formula  space group  system  theory  remark  result
Ag1 Te3  Imma  -  ML-r²SCAN  -  plasmonic figure of merit −ε′/ε″ at 633 nm 1.62
Au3 Ba1 Pt1  P63/mmc  -  ML-r²SCAN  -  opaque-surface solar absorptance α_sol 50.6 %
Rh2HfZr  I4/mmm  -  ML-r²SCAN  probably metallic, and in good metals electrons carry most of the heat  κ_min 0.691 W/(m·K)
Al1 F6 Rh1  R-3  at 300 K  ML-r²SCAN  -  anharmonic phonon linewidth as a percentage of phonon frequency (weighted by heat capacity) 1.32
Bi2 O10 Ru2 S1  C2/c  -  ML-r²SCAN  -  cohesive energy with SOC 4.34 eV/atom
Cr3 Eu1 P5 Ti1  P3m1  -  ML-r²SCAN  -  lowest energy among non-FM spin configurations, referenced to FM -36 meV per magnetic atom
rhombohedral Bi2Te2Se(0001) grown on trigonal SrMg2N2(0001)  -  -  ML-r2SCAN+rVV10  -  minimum atom–atom distance between film and substrate 3.05 angstrom
RbSmAs2S6  P21  -  ML-r²SCAN  -  maximum piezoelectric coupling k² for the thickness mode 0.89 %
Cr4 Ni1 S8 Ti1  F-43m  -  ML-r²SCAN  -  average volume per atom 17.5 Å3/atom
Ca1 Zr1  Cmcm  -  ML-r²SCAN  -  second-order elastic constant C66 20.7 GPa
Ag2 O7 Si3  P21/m  -  ML-r²SCAN  -  electronic polarisability 15.5 Å³ per formula unit
cubic RbBr(110) grown on monoclinic MgMoO4(110)  -  -  ML-r2SCAN+rVV10  -  interface dipole (ID) -0.60 eV
Ge1 Rh1 Ru1  C2/m  -  ML-r²SCAN  -  modulus of elasticity 247 GPa
RuGa3  P42/mnm  -  ML-r2SCAN+rVV10  -  magnetization M 0.000 μ_B/atom
Cu3 La3 S13 Sn4 Sr2  P-1  -  ML-r2SCAN shifted to the HSE06 gap  -  Δn at 589 nm 0.245
Cu1 O2 Rb3  Pnma  -  ML-r²SCAN  -  valence-band separation Ev1 − Ev2 within the VBM spin channel 0.000 eV
Au1 Sn1 Te2  I-4m2  -  ML-r²SCAN  -  smallest eigenvalue of the unscreened plasma frequency tensor 4.66 eV
Al2 Ga1 Ir3  P4/mmm  -  ML-r²SCAN  -  free-carrier plasma energy without interband screening 4.51 eV
Mn1 Ni4 Si1  C2/m  -  ML-r²SCAN  -  R(633 nm) 58.3 %
NbMn2Ga5  I4/mmm  -  ML-r²SCAN  -  current spin polarization -7 %
As1 Co1 S3  Pnma  at 300 K  ML-r²SCAN  -  κ-weighted median phonon relaxation time 6.2 ps
Al1 Hf4 Pd3 Pt8 Zr1  P-3m1  -  ML-r²SCAN  -  free-carrier plasma energy without interband screening 2.94 eV
Au1 In1 Te1  Pmn21  -  ML-r2SCAN+rVV10  -  crystal binding energy relative to isolated atoms 3.27 eV/atom
Ge6 La2 Sn3 Sr4  P4/mbm  -  ML-r²SCAN  -  absorptive part ε2 of the complex permittivity for 633 nm light 17.6